Predictions of a model fitted to DFT (not simulated directly).

ML-RPBE run on FeNi₆Bi intermetallic (space group P4/nmm), (001) face finished: DFT-RPBE adsorption energy E_ads of S = 0.30 eV
an ML model of the study of adsorption in HSE06+D4 (starting from r2SCAN's structures) run on Au₁₃Pd₂TiTa₂Sc₂ (space group P-3m1), (01-13) face finished: ΔE_ads(CO) at the HSE06-D4 level = -1.79 eV
an ML model of the study of adsorption in HSE06 (starting from r2SCAN+rVV10's structures) run on CaSc2Ga4 (space group Immm), (013) surface finished: HSE06 adsorption energy of O = -2.04 eV
an ML model of the study of adsorption in HSE06+D4 (starting from r2SCAN's structures) run on RhAsPo (space group P2₁3), (210) face finished: H adsorption energy (HSE06+D4) = -0.41 eV